Neural-network predictions (not simulated directly).

Formula, Symmetry, Case, Theory, Result
orthorhombic N5SrV4, Immm, (010) face, ML-RPBE, adsorption energy of CO by RPBE -0.85 eV
LaCa2PN4, I-42m, (101) surface, ML-r2SCAN meta-GGA, adsorption energy of H by r2SCAN -0.71 eV
orthorhombic Ga4PtSc, Cmcm, (111) face, ML-RPBE, adsorption energy of H by RPBE -0.09 eV
Ta10InV17S48, C2/m, (001) surface, ML-RPBE, adsorption energy of O by RPBE 0.60 eV
orthorhombic BaGeO3, Cmce, (100) face, an ML model of the study of adsorption in HSE06 (starting from r2SCAN's structures), adsorption energy of H by HSE06 1.13 eV
rhombohedral Pd3Te4, R-3m, (0001) face, an ML model of the study of adsorption in HSE06 (starting from r2SCAN's structures), adsorption energy of H by HSE06 0.31 eV
hexagonal CuLaZn3, P63/mmc, (0001) face, ML-r2SCAN meta-GGA, adsorption energy of H by r2SCAN -0.46 eV
Ca3PdSn5, P-62m, (10-10) surface, ML-RPBE, adsorption energy of C by RPBE 3.74 eV
monoclinic Sb2W, C2/m, (001) face, an ML model of the study of adsorption in HSE06 (starting from r2SCAN's structures), adsorption energy of CO by HSE06 -0.91 eV
monoclinic Ni2Sc3Zn3, C2/m, (31-2) face, ML-RPBE, adsorption energy of H by RPBE -0.68 eV
Ti8Nb3TaO26, P2/m, (001) surface, ML-RPBE, adsorption energy of N by RPBE 2.74 eV
CaAl4MoO9, P312, (0001) surface, ML-r2SCAN meta-GGA, adsorption energy of H by r2SCAN -0.21 eV
rock-salt PTh, -, (100) face, an ML model of the study of adsorption in HSE06+D4 (starting from r2SCAN's structures), adsorption energy of H by HSE06+D4 0.28 eV
triclinic Al27Fe2Mn4, P1, (001) face, ML-RPBE, adsorption energy of CO by RPBE -1.26 eV
cubic HfMgPdPt, F-43m, (111) face, ML-r2SCAN meta-GGA, adsorption energy of NH3 by r2SCAN -1.10 eV
orthorhombic GeLa4Ni3, Pmm2, (001) face, ML-r2SCAN meta-GGA, adsorption energy of O by r2SCAN -2.28 eV
CN, Fm-3m, (100) surface, ML-r2SCAN meta-GGA, adsorption energy of O by r2SCAN 2.05 eV
cubic GaMo3Ni2Pt2Si, I-43m, (100) face, ML-r2SCAN meta-GGA, adsorption energy of Cl by r2SCAN -1.93 eV
monoclinic Ag2IrO3, C2/m, (10-1) face, ML-r2SCAN meta-GGA, adsorption energy of CO by r2SCAN -2.18 eV
cubic MnNi, Pm-3m, (110) face, an ML model of the study of adsorption in HSE06 (starting from r2SCAN's structures), adsorption energy of O by HSE06 -0.56 eV
tetragonal C4MoTi3, I4/mmm, (001) face, ML-RPBE, adsorption energy of H by RPBE 0.04 eV
tetragonal ordered Ta0.5Nb0.5Ru, P4/mmm, (100) face, an ML model of the study of adsorption in HSE06 (starting from r2SCAN's structures), adsorption energy of Cl by HSE06 -2.43 eV
PbMn2Se4, P2/m, (102) surface, ML-RPBE, adsorption energy of H by RPBE 0.31 eV
orthorhombic AuS3SrY, Cmcm, (112) face, ML-r2SCAN meta-GGA, adsorption energy of N by r2SCAN 1.82 eV